Q: What does ML-r2SCAN+rVV10 give for CaZnS$_{2}$ (#33)?
A: The orientation-averaged linear expansion coefficient α(300 K) is 6.5 10⁻⁶/K.

Task: estimate the ML-r2SCAN, quasi-harmonic to first order result for ReB (#164).
Answer: α$_{V}$/3 at 300 K (r2SCAN) 4.4 10⁻⁶/K

Q: What does ML-r2SCAN, quasi-harmonic to first order give for ScPt5P (P4/mmm)?
A: The α$_{V}$/3 at 300 K (r2SCAN) is 9.1 10⁻⁶/K.

Task: estimate the ML-r2SCAN, quasi-harmonic to first order result for Na$_{4}$Ge$_{23}$ (#123).
Answer: α$_{V}$/3 at 300 K (r2SCAN) 14.3 10⁻⁶/K

Q: What does ML-r²SCAN give for TiTa$_{3}$Si$_{4}$ (#221)?
A: The orientation-averaged linear expansion coefficient α(300 K) is 7.8 10⁻⁶/K.

Task: estimate the ML-r²SCAN result for strontium metaborate (SrB$_{2}$O$_{4}$) (#173).
Answer: orientation-averaged linear expansion coefficient α(300 K) 7.7 10⁻⁶/K

Q: What does ML-r2SCAN, quasi-harmonic to first order give for Bi$_{2}$Ga$_{4}$O$_{9}$ (#1)?
A: The α$_{V}$/3 at 300 K (r2SCAN) is 5.4 10⁻⁶/K.

Q: What does ML-r²SCAN give for GaAl$_{6}$ (#176)?
A: The orientation-averaged linear expansion coefficient α(300 K) is 19.7 10⁻⁶/K.

Task: estimate the ML-r²SCAN result for Ti$_{6}$NbGe$_{2}$C (#221).
Answer: orientation-averaged linear expansion coefficient α(300 K) 7.3 10⁻⁶/K

Q: What does ML-r2SCAN, quasi-harmonic to first order give for zinc rhodate spinel?
A: The α$_{V}$/3 at 300 K (r2SCAN) is 5.1 10⁻⁶/K.

Task: estimate the ML-r²SCAN result for CuBe$_{2}$AlSe$_{4}$ (#8).
Answer: orientation-averaged linear expansion coefficient α(300 K) 8.7 10⁻⁶/K

Task: estimate the ML-r2SCAN, quasi-harmonic to first order result for Cs$_{6}$Mn$_{2}$Sn$_{12}$Pd$_{3}$ (#23).
Answer: α$_{V}$/3 at 300 K (r2SCAN) 22.8 10⁻⁶/K

Task: estimate the ML-r2SCAN, quasi-harmonic to first order result for YPd$_{6}$Ge$_{4}$ (#20).
Answer: α$_{V}$/3 at 300 K (r2SCAN) 12.8 10⁻⁶/K

Q: What does ML-r2SCAN+rVV10 give for K$_{4}$Li$_{2}$Ti$_{3}$Hg$_{3}$Te$_{12}$ (#166)?
A: The orientation-averaged linear expansion coefficient α(300 K) is 22.6 10⁻⁶/K.

Q: What does ML-r2SCAN, quasi-harmonic to first order give for lanthanum orthoantimonate (LaSbO$_{4}$) (#14)?
A: The α$_{V}$/3 at 300 K (r2SCAN) is 5.5 10⁻⁶/K.

Q: What does ML-r2SCAN, quasi-harmonic to first order give for Ta3Ga (Pm-3n)?
A: The α$_{V}$/3 at 300 K (r2SCAN) is 7.6 10⁻⁶/K.

Q: What does ML-r²SCAN give for cadmium germanium nitride (CdGeN$_{2}$) (#122)?
A: The orientation-averaged linear expansion coefficient α(300 K) is 4.2 10⁻⁶/K.

Q: What does ML-r2SCAN+rVV10, quasi-harmonic to first order give for MgTi4N5 (Immm)?
A: The α$_{V}$/3 at 300 K (r2SCAN) is 7.7 10⁻⁶/K.

Task: estimate the ML-r2SCAN, quasi-harmonic to first order result for LaNi$_{2}$B$_{2}$ (#164).
Answer: α$_{V}$/3 at 300 K (r2SCAN) 9.4 10⁻⁶/K

Q: What does ML-r2SCAN, quasi-harmonic to first order give for Sr$_{3}$Zr$_{2}$O$_{7}$ (#139)?
A: The α$_{V}$/3 at 300 K (r2SCAN) is 9.5 10⁻⁶/K.

Q: What does ML-r²SCAN give for ZrTi$_{3}$Si$_{2}$O$_{12}$ (#71)?
A: The orientation-averaged linear expansion coefficient α(300 K) is 4.8 10⁻⁶/K.

Task: estimate the ML-r²SCAN result for MoTc$_{2}$Si (#131).
Answer: orientation-averaged linear expansion coefficient α(300 K) 6.7 10⁻⁶/K

Q: What does ML-r²SCAN give for Ca$_{2}$Zr$_{7}$O$_{16}$ (#148)?
A: The orientation-averaged linear expansion coefficient α(300 K) is 7.9 10⁻⁶/K.

Q: What does ML-r²SCAN give for Sr8V8As6O9F8 (Ama2)?
A: The orientation-averaged linear expansion coefficient α(300 K) is 10.7 10⁻⁶/K.